amorphous La3Te75As22 / ML-r2SCAN+rVV10 (remark: a learned potential made the glass) / average coordination number 2.5
non-crystalline La0.46Ge0.34Sb0.2 / ML-r2SCAN+rVV10 (remark: a learned potential made the glass) / average coordination number 7.9
non-crystalline Se0.52Ge0.3Te0.18 / ML-r2SCAN+rVV10 (remark: a learned potential made the glass) / average coordination number 2.6
non-crystalline Sn0.4Se0.36Te0.14Y0.1 / ML-r2SCAN+rVV10 (remark: a learned potential made the glass) / average coordination number 3.5
a-Zr0.75P0.17Nb0.08 / ML-r2SCAN (remark: a learned potential made the glass) / average coordination number 12.0
amorphous Sb11Te37S52 / ML-r2SCAN+rVV10 (remark: a learned potential made the glass) / average coordination number 2.2
non-crystalline P0.47As0.36Sb0.11Sn0.06 / ML-r2SCAN+rVV10 (remark: a learned potential made the glass) / average coordination number 3.1
a-Fe0.37B0.29Al0.22Sc0.12 / ML-r2SCAN (remark: a learned potential made the glass) / average coordination number 11.4
non-crystalline Ge0.38Te0.37Si0.2Se0.05 / ML-r2SCAN+rVV10 (remark: a learned potential made the glass) / average coordination number 3.1
amorphous Co71Ti19Al10 / ML-r2SCAN (remark: a learned potential made the glass) / average coordination number 12.6
non-crystalline Te0.51As0.35Si0.14 / ML-r2SCAN+rVV10 (remark: a learned potential made the glass) / average coordination number 2.6
a-Ni0.7Nb0.19B0.08Ta0.03 / ML-r2SCAN (remark: a learned potential made the glass) / average coordination number 12.0
non-crystalline Fe0.6P0.31Ge0.09 / ML-r2SCAN (remark: a learned potential made the glass) / average coordination number 10.6
amorphous Ni30Si14Se56 / ML-r2SCAN+rVV10 (remark: a learned potential made the glass) / average coordination number 4.5
non-crystalline Te0.3P0.28Ge0.28Se0.14 / ML-r2SCAN+rVV10 (remark: a learned potential made the glass) / average coordination number 2.9
a-W0.47Zn0.29Al0.24 / ML-r2SCAN (remark: a learned potential made the glass) / average coordination number 12.2
amorphous Si54B41O5 at 3.077 g/cm³ / ML-r2SCAN+rVV10 (remark: a learned potential made the glass; the potential biases the coordination) / average coordination number 4.8
a-Zr0.85Lu0.15 / ML-r2SCAN (remark: a learned potential made the glass) / average coordination number 12.1
amorphous Ge53Si30Al17 / ML-r2SCAN (remark: a learned potential made the glass) / average coordination number 5.6
non-crystalline B0.55N0.29W0.16 (2.459 g/cm3) / ML-r2SCAN+rVV10 (remark: a learned potential made the glass; the potential biases the coordination) / average coordination number 4.3
non-crystalline Na-Te (40 at.% Te, balance Na) / ML-r2SCAN+rVV10 (remark: a learned potential made the glass) / average coordination number 5.4
non-crystalline B0.46Fe0.32Zr0.22 / ML-r2SCAN (remark: a learned potential made the glass) / average coordination number 10.8
a-Cu0.62P0.38 / ML-r2SCAN (remark: a learned potential made the glass) / average coordination number 8.8
non-crystalline Si-N (49 at.% N, balance Si, 2.463 g/cm3) / ML-r2SCAN+rVV10 (remark: a learned potential made the glass; the potential biases the coordination) / average coordination number 3.4